Learned estimates of DFT results (not first-principles results).

Ca6Mg2Ta3Co9 (Immm) / ML-r2SCAN / average linear thermal expansion coefficient at 300 K 12 ×10⁻⁶ K⁻¹
GaS monolayer supported on Fe(110) / ML-r2SCAN+rVV10 / unrelaxed W_sep 1.1 J/m²
SnAsO (P-1) / ML-r2SCAN and r2SCAN+rVV10 / high-frequency dielectric constant 10
a-Zr0.6Ta0.4O2.2/AlGaAs2 interface / ML-r2SCAN with hybrid band edges (remark: a learned potential made the glass; this method failed a lab check) / CBO (Zr0.6Ta0.4O2.2 relative to AlGaAs2) 0.6 eV
ReMo (P2_1/m) / ML-r2SCAN / bulk modulus B 328 GPa
Pnma LaCrO3(100) on I-42d MgGeAs2(001) / ML-r2SCAN+rVV10 with HSE06 band edges / valence band discontinuity ΔEv (positive if higher in LaCrO3) -2.2 eV
AuPd4S8 (F-43m) / ML-HSE06 / estimated bandgap energy 0.0 eV
BeGa2Sn2N4 (R-3m) / ML-r2SCAN+rVV10 / estimated bandgap energy 0.0 eV
ErInW2(12-32) surface (R-3m) / ML-RPBE / RPBE ΔE_ads(*H) -0.7 eV
Ba(110)/Zr-terminated orthorhombic perovskite-type SrZrO3(101) interface / ML-r2SCAN+rVV10 with HSE06 band edges / φBn 0.3 eV
GeAuZn (P-6m2) / ML-r2SCAN / shear modulus G 21 GPa
Fe2InO4 (C2/m) / ML-r2SCAN+U (remark: without LO-TO splitting) / highest phonon wavenumber at q = 0 (without LO–TO splitting) 626 cm⁻¹
MgO2 (P-6m2) / ML-r2SCAN, quasi-harmonic to first order / αV/3 at 300 K (r2SCAN) 9 ×10⁻⁶ K⁻¹
a-Hf0.8Zn0.2O1.8/GaN interface / ML-r2SCAN with hybrid band edges (remark: a learned potential made the glass; this method failed a lab check) / CBO (Hf0.8Zn0.2O1.8 relative to GaN) 1.7 eV
CuTaO3 (R-3), (0001) surface, from the bulk band edges / ML-r2SCAN / ionization potential 5.0 eV
BeNiO3 (R-3), neutral O monovacancy (V_O), O-rich / ML-r2SCAN / formation energy E_f 2.0 eV